| crystal | symmetry | theory | mean electron mass [electron masses] |
|---|---|---|---|
| BaZn3Co4F20 | C2, #5 | ML-r2SCAN+U | 48 |